Machine-learning estimates, not calculations

According to ML-estimated r2SCAN+rVV10, the interface between Re (0001) and HfN (001) (remark: this method has passed no lab check, and failed one on pairs that react) has a W_sep of 3.49 J m⁻².
At the ML-estimated r2SCAN+rVV10 level, a tetragonal NbP (001)/β-Lu2Si2O7 (110) stack (remark: this method failed a lab check: work of separation) shows a W_sep of 2.07 J m⁻².
According to ML-estimated r2SCAN+rVV10, P-1 HfZrO4(001) [baddeleyite (001)] on P4/nmm SmSF(001) has a W_sep of 0.93 J m⁻².
According to ML-estimated r2SCAN+rVV10, Li(110) on W2B(101) (CuAl2 structure) (remark: this method has passed no lab check, and failed one on pairs that react) has a W_sep of 2.6 J m⁻².
At the ML-estimated r2SCAN+rVV10 level, Pmmn Ag3Sn(100) on Pm-3m PdCu3(100) shows a W_sep of 2.67 J m⁻².
At the ML-estimated r2SCAN+rVV10 level, Al3Sc(111) on BiOCl(001) (matlockite structure) (remark: this method failed a lab check: a work of adhesion's change between two substrates) shows a W_sep of 0.44 J m⁻².
At the ML-estimated r2SCAN+rVV10 level, a NaCl-type ThGe (100)/zinc-blende AlSb (100) stack (remark: this method failed a lab check: work of separation) shows a W_sep of 1.46 J m⁻².
At the ML-estimated r2SCAN+rVV10 level, an InSe (0001) (P-6m2)/rhombohedral ZrCl2 (0001) stack shows a W_sep of 0.23 J m⁻².